Approximate values from a learned model for possibly hypothetical materials

C13H10N4O4 (P-1, #2) / ML-hybrid DFT (HSE06) / predicted energy band gap 2.69 eV